{"compound": "amorphous germanium-arsenic-antimony (88 at.% Ge, 6 at.% As and 6 at.% Sb)", "method": "ML-r2SCAN with HSE06's shift", "remark": "a learned potential made the glass; this method failed a lab check", "estimated optical band gap Eg from the Tauc plot [eV]": 0.39}
{"compound": "amorphous strontium-nitrogen-hydrogen (36 at.% Sr, 56 at.% N and 8 at.% H, 2.312 g/cc)", "method": "ML-r2SCAN+rVV10", "remark": "a learned potential made the glass", "energy of formation ΔEf [eV atom⁻¹]": -0.91}
{"compound": "Sc2CuB6", "space_group": "Pbam", "method": "ML-r2SCAN meta-GGA", "estimated Eg [eV]": 0.00}
{"compound": "film of Mg2V2O7(001) [P-1] on MgSc2S4(110) [Fd-3m]", "method": "ML-r2SCAN+rVV10 with HSE06 band edges", "ΔEv (film relative to the substrate) [eV]": -2.30}
{"compound": "Ba3 Bi2 O6", "space_group": "I4/mmm, No. 139", "system": "O-site Mo", "method": "ML-r2SCAN with HSE06 band edges", "remark": "further charges may be stable", "charge-state transition level (+1/0) referenced to the VBM [eV]": 1.15}
{"compound": "Ga3 In3 N12 Sb2 Zn4", "space_group": "P1, No. 1", "method": "ML-G0W0 with spin-orbit coupling", "estimated Eg [eV]": 1.48}
{"compound": "elemental antimony (Sb)", "space_group": "Fd-3m, No. 227", "system": "dilute Ag impurity", "method": "ML-r2SCAN meta-GGA", "heat of solution ΔH_sol from the pure element [eV]": 0.68}
{"compound": "Ir2 Ti2 Y1", "space_group": "I4/mmm, No. 139", "method": "ML-r2SCAN meta-GGA", "plasma frequency ωp [eV]": 3.44}